Estimated by a model fitted to DFT

Crystal; Functional; Remark; Work of separation [J m-2]
hexagonal Ru(10-10)/orthorhombic PtSi(011) interface; ML-predicted r²SCAN+rVV10; -; 3.8
fcc Al(111)/hexagonal La10Si8O3(10-10) interface; ML-predicted r²SCAN+rVV10; -; 1.8
cubic TiW(111) [bcc (111)]/rhombohedral YI3(0001) interface; ML-predicted r²SCAN+rVV10; this method failed a lab check: work of separation; 0.7
cubic LaMg2(100)/trigonal TiSe2(0001) interface; ML-predicted r²SCAN+rVV10; -; 1.7
oP10-CrB4(001)/cubic ZnS(110) interface; ML-predicted r²SCAN+rVV10; this method failed a lab check: work of separation; 1.4
orthorhombic Ir2Si(010)/cubic CeO2(110) interface; ML-predicted r²SCAN+rVV10; this method failed a lab check: work of separation; 1.8
bcc Mo(110)/B2 HoRh(110) interface; ML-predicted r²SCAN+rVV10; -; 3.5
C15 NdMg2(111)/tetragonal RbAlF4(100) interface; ML-predicted r²SCAN+rVV10; this method failed a lab check: work of separation; 0.9
β-WP2(021)/tetragonal Hf5Te4(110) interface; ML-predicted r²SCAN+rVV10; -; 1.3
cubic CsCl(110)/cubic NaBr(110) interface; ML-predicted r²SCAN+rVV10; -; 0.6
L21 Co2MnAl(100)/tetragonal Sr2TiO4(001) interface; ML-predicted r²SCAN+rVV10; this method failed a lab check: work of separation; 1.7
orthorhombic NdGaO3(001)/α-BiTaO4(110) interface; ML-predicted r²SCAN+rVV10; -; 2
P63/mmc Be(0001) on P63/mcm Zr5Si3(0001); ML-predicted r²SCAN+rVV10; -; 3
Cu3Au-type PaIr3(100)/hexagonal PtSn(10-11) interface; ML-predicted r²SCAN+rVV10; -; 3.4
I-42m Cu2ZnGeSe4(001) on Pnma LaScO3(001); ML-predicted r²SCAN+rVV10; -; 0.8
AgMg(110) on a scheelite-structured PbWO4(101) substrate; ML-predicted r²SCAN+rVV10; this method failed a lab check: a work of adhesion's change between two substrates; 0.8